Predictions of a model fitted to DFT for materials that may not exist

ML-r2SCAN with hybrid band edges run on a-NdO1.29N0.14/4H-SiC gate stack (remark: a learned potential made the glass; this method failed a lab check; 4f levels left out) finished: conduction band offset (Nd1O1.29N0.14 relative to 4H-SiC) = -0.24 eV
ML-r2SCAN with hybrid band edges run on a-Hf0.8Mg0.2O1.31N0.33/4H-SiC gate stack (remark: a learned potential made the glass; this method failed a lab check) finished: conduction band offset (Hf0.8Mg0.2O1.31N0.33 relative to 4H-SiC) = 0.41 eV
ML-r2SCAN with hybrid band edges run on a-Al0.7Ca0.3O1.35/GaN gate stack (remark: a learned potential made the glass; this method failed a lab check) finished: conduction band offset (Al0.7Ca0.3O1.35 relative to GaN) = 2.23 eV
ML-r2SCAN with hybrid band edges run on a-Nb0.6Hf0.4O2.3/GaN gate stack (remark: a learned potential made the glass; this method failed a lab check) finished: conduction band offset (Nb0.6Hf0.4O2.3 relative to GaN) = 0.98 eV
ML-r2SCAN with hybrid band edges run on amorphous Al0.7P0.3O1.8 on monolayer WSe2 (remark: a learned potential made the glass; this method failed a lab check) finished: conduction band offset (Al0.7P0.3O1.8 relative to WSe2) = 1.73 eV
ML-r2SCAN with hybrid band edges run on a-Si0.8B0.2O1.63N0.18/ML MoSe2 gate stack (remark: a learned potential made the glass; this method failed a lab check) finished: conduction band offset (Si0.8B0.2O1.63N0.18 relative to MoSe2) = 2.70 eV
ML-r2SCAN with hybrid band edges run on a-ErNO4/Ge gate stack (remark: a learned potential made the glass; this method failed a lab check; 4f levels left out) finished: conduction band offset (ErNO4 relative to Ge) = 2.36 eV
ML-r2SCAN with hybrid band edges run on a-Nd2O3/4H-SiC gate stack (remark: a learned potential made the glass; this method failed a lab check; 4f levels left out) finished: conduction band offset (Nd2O3 relative to 4H-SiC) = -0.34 eV
ML-r2SCAN with hybrid band edges run on a-Ca0.8Al0.2O1.1/4H-SiC gate stack (remark: a learned potential made the glass; this method failed a lab check) finished: conduction band offset (Ca0.8Al0.2O1.1 relative to 4H-SiC) = -0.15 eV
ML-r2SCAN with hybrid band edges run on amorphous Al1O1.29N0.14 on GaP (remark: a learned potential made the glass; this method failed a lab check) finished: conduction band offset (Al1O1.29N0.14 relative to GaP) = 1.61 eV
ML-r2SCAN with hybrid band edges run on a-Al0.5B0.5O0.33N0.78/ML MoTe2 gate stack (remark: a learned potential made the glass; this method failed a lab check) finished: conduction band offset (Al0.5B0.5O0.33N0.78 relative to MoTe2) = 1.66 eV
ML-r2SCAN with hybrid band edges run on amorphous P0.5Sc0.5O1.22N0.52 on GaN (remark: a learned potential made the glass; this method failed a lab check) finished: conduction band offset (P0.5Sc0.5O1.22N0.52 relative to GaN) = 2.71 eV
ML-r2SCAN with hybrid band edges run on a-Nd0.5Si0.5N1.17/ML WSe2 gate stack (remark: a learned potential made the glass; this method failed a lab check; 4f levels left out) finished: conduction band offset (Nd0.5Si0.5N1.17 relative to WSe2) = 1.43 eV
ML-r2SCAN with hybrid band edges run on amorphous Ti0.7B0.3O1.85 on GaN (remark: a learned potential made the glass; this method failed a lab check) finished: conduction band offset (Ti0.7B0.3O1.85 relative to GaN) = 0.98 eV
ML-r2SCAN with hybrid band edges run on a-Ga0.8Sc0.2O1.09N0.27/4H-SiC gate stack (remark: a learned potential made the glass; this method failed a lab check) finished: conduction band offset (Ga0.8Sc0.2O1.09N0.27 relative to 4H-SiC) = -0.78 eV
ML-r2SCAN with hybrid band edges run on a-Y0.8Mg0.2O1.4/Si gate stack (remark: a learned potential made the glass; this method failed a lab check) finished: conduction band offset (Y0.8Mg0.2O1.4 relative to Si) = 1.69 eV
ML-r2SCAN with hybrid band edges run on a-Al0.8Si0.2N1.07/ML WS2 gate stack (remark: a learned potential made the glass; this method failed a lab check) finished: conduction band offset (Al0.8Si0.2N1.07 relative to WS2) = 1.18 eV
ML-r2SCAN with hybrid band edges run on amorphous Mg0.6Hf0.4O0.85N0.37 on GaN (remark: a learned potential made the glass; this method failed a lab check) finished: conduction band offset (Mg0.6Hf0.4O0.85N0.37 relative to GaN) = 0.96 eV
ML-r2SCAN with hybrid band edges run on a-Sc2O3/GaAs gate stack (remark: a learned potential made the glass; this method failed a lab check) finished: conduction band offset (Sc2O3 relative to GaAs) = 1.92 eV
ML-r2SCAN with hybrid band edges run on a-Lu0.9Hf0.1O1.55/Si gate stack (remark: a learned potential made the glass; this method failed a lab check) finished: conduction band offset (Lu0.9Hf0.1O1.55 relative to Si) = 1.67 eV
ML-r2SCAN with hybrid band edges run on amorphous Hf0.9Si0.1O2 on InP (remark: a learned potential made the glass; this method failed a lab check) finished: conduction band offset (Hf0.9Si0.1O2 relative to InP) = 2.80 eV
ML-r2SCAN with hybrid band edges run on amorphous Y0.7Hf0.3O1N0.43 on Ge (remark: a learned potential made the glass; this method failed a lab check) finished: conduction band offset (Y0.7Hf0.3O1N0.43 relative to Ge) = 1.97 eV
ML-r2SCAN with hybrid band edges run on a-Al0.5Ti0.5O1.5N0.17/InP gate stack (remark: a learned potential made the glass; this method failed a lab check) finished: conduction band offset (Al0.5Ti0.5O1.5N0.17 relative to InP) = 1.58 eV
ML-r2SCAN with hybrid band edges run on amorphous Ba0.7Ge0.3O1.3 on GaN (remark: a learned potential made the glass; this method failed a lab check) finished: conduction band offset (Ba0.7Ge0.3O1.3 relative to GaN) = 1.29 eV